Estimated by a model fitted to DFT

Calculations on substitutional W on the Al site directly beside the Ge_Al substitutional defect in θ-Al2O3 with ML-estimated HSE06 yield a fixed-charge binding energy for Ge_Al(-1) + W_Al(-1) → Ge_Al–W_Al(-2) of 0.11 eV.

With ML-HSE06, we obtain for the Mn interstitial paired with Mn substituting for Ti at nearest-neighbour distance in tetragonal SrTiO3 (remark: shallow levels aren't counted) a +1/0 thermodynamic level (from VBM) of 2.13 eV.

Calculations on the P_Hf-Ta_Hf complex in monoclinic HfO2 with surrogate HSE06 yield a binding energy in the neutral charge state of 1.15 eV.

Calculations on boron at a gallium site next to a Mn_i interstitial in zinc-blende GaAs (space group F-43m) with surrogate HSE06 yield a binding energy (positive if they attract) (between neutral defects) of 0.21 eV.

With ML-predicted HSE06, we obtain for the As vacancy paired with a H_i interstitial in zinc-blende AlAs a neutral-state association energy of 2.81 eV.

Calculations on one H atom in an interstitial position with the Br_N substitutional defect as its nearest neighbour in β-Si3N4 with ML-estimated HSE06 yield an energy lowering upon pairing, Br_N(-2) + H_i(-1) → Br_N–H_i(-3) of -0.5 eV.

Calculations on the nearest-neighbour pair of C at a site normally held by N and interstitial Cl in sinoite (Si2N2O) with ML-predicted HSE06 (remark: shallow levels aren't counted) yield a ε(-1/-2) referenced to the valence band edge of 3.86 eV.

Calculations on Fe occupying one Y site immediately neighbouring substitutional Ge on the Y site in cubic Y2O3 (space group Ia-3) with ML-predicted HSE06 (remark: shallow levels aren't counted) yield a position of the +3/+2 level above the VBM of 0.33 eV.

Calculations on interstitial Si atoms in the +4 charge state in CdTe (zinc-blende) with surrogate r2SCAN yield a diffusion barrier of 1.35 eV.

Calculations on tin in place of one germanium atom paired with a missing silicon atom in zinc-blende SiGe (space group F-43m) (an ordered alloy) with ML-HSE06 (remark: shallow levels aren't counted) yield a +1/0 ionization level above the VBM of 0.07 eV.

Calculations on the nearest-neighbour pair of Al substituting for Zr and the Cl interstitial in m-ZrO2 with ML-estimated HSE06 (remark: shallow levels aren't counted) yield a E(0/-1) − E_VBM of 2.67 eV.

With ML-predicted HSE06, we obtain for a complex of a single Ag atom replacing Si and the F_Si substitutional defect at nearest-neighbour separation in silicon a binding energy for E_F pinned at the conduction band's bottom of 2.49 eV.

With ML-estimated HSE06, we obtain for a Fe_Sc substitution next to an Y_Sc substitution in C-type Sc2O3 a binding energy (positive if they attract) (Fe_Sc(+1) + Y_Sc(0) → Fe_Sc–Y_Sc(+1)) of 0.19 eV.

With ML-predicted HSE06, we obtain for B replacing a Ga atom paired with Lu in place of one Ga atom in wurtzite GaN a binding energy for E_F pinned at the conduction band's bottom of 0.3 eV.

With ML-HSE06, we obtain for the -2 state of Sn_Ca bound to a nearest-neighbour Ca vacancy in fluorite CaF2 a migration energy of 1.95 eV.

With ML-estimated HSE06, we obtain for the Zn_Ga-C_i pair in beta-Ga2O3 (space group C2/m) a complex binding energy for total charge +1 of 1.34 eV.

Calculations on the first-neighbour pair formed by substitutional N on the O site and Ga at a site normally held by Si in zircon-type HfSiO4 with ML-estimated HSE06 yield a complex binding energy with E_F at the valence band's top of 2.35 eV.

Calculations on Te on interstitial sites with charge 0 in MgO (rock-salt) with ML-predicted r2SCAN yield a migration energy of 0.79 eV.

With ML-estimated HSE06, we obtain for a complex of substitutional Sc on the Ge site and the C_O substitutional defect at nearest-neighbour separation in tetragonal GeO2 (remark: shallow levels aren't counted) an energy of the 0/-1 transition above the valence band top of 2.53 eV.

Calculations on Pt occupying one Si site paired with As occupying one C site at nearest-neighbour distance in 4H-SiC with surrogate HSE06 yield a binding energy with pair and constituents neutral of 2.75 eV.

With ML-estimated HSE06, we obtain for the Sn_Al substitutional defect next to interstitial Na in wurtzite AlN a pair binding energy at total charge -1 of 1.21 eV.

With estimated HSE06, we obtain for the Zr_Sn-V_O complex in tetragonal SnO a neutral complex dissociation energy of -0.11 eV.

Calculations on P_Ta + V_Ta complex in rock-salt TaC with ML-r2SCAN yield a migration barrier of 4.53 eV.

Calculations on the Si_As substitutional defect paired with one Mo atom in place of a host B atom at nearest-neighbour distance in cubic BAs (space group F-43m) with estimated HSE06 (remark: shallow levels aren't counted) yield a transition level above valence band (+2/+1) of 0.66 eV.

With ML-r2SCAN, we obtain for migration of interstitial Sr in La2O3 (space group P-3m1) (hexagonal, charge +2) a migration barrier of 1.44 eV.

Calculations on substitutional In on the Al site directly beside Mo occupying one La site in rhombohedral LaAlO3 with ML-HSE06 yield a defect-pair binding energy for In_Al(0) + Mo_La(+1) → In_Al–Mo_La(+1) of 0.2 eV.

Calculations on substitutional N on the B sublattice next to a missing N atom in hexagonal BN with ML-estimated HSE06 yield a Fermi-level-dependent binding energy at the conduction band's bottom of 3.25 eV.

Calculations on Be on the Si sublattice directly beside Lu occupying one Si site in α-quartz SiO2 with ML-predicted HSE06 yield a binding energy (positive if they attract) (Be_Si(0) + Lu_Si(-1) → Be_Si–Lu_Si(-1)) of 2.02 eV.

Calculations on a nearest-neighbor pair of substitutional Zn on the In sublattice and a Lu_In substitution in bixbyite In2O3 with ML-estimated HSE06 yield a binding energy for Lu_In(0) + Zn_In(+1) → Lu_In–Zn_In(+1) of 0.13 eV.

With ML-predicted HSE06, we obtain for substitutional lutetium on the hafnium sublattice next to a scandium atom occupying a zirconium site in HfZrO4 (space group Pc) (an ordered alloy) a stabilization energy of the pair in Lu_Hf(0) + Sc_Zr(0) → Lu_Hf–Sc_Zr(0) of 0.83 eV.

Calculations on a complex of Ga at a site normally held by Zn and an interstitial N atom at nearest-neighbour separation in wurtzite ZnO with ML-HSE06 (remark: shallow levels aren't counted) yield a +2/+1 level relative to the VBM of 0.38 eV.

With ML-estimated HSE06, we obtain for the nearest-neighbour configuration of the Cl_i defect and the S-on-C substitution in diamond (remark: shallow levels aren't counted) a location of ε(0/-1) above the valence band edge of 4.29 eV.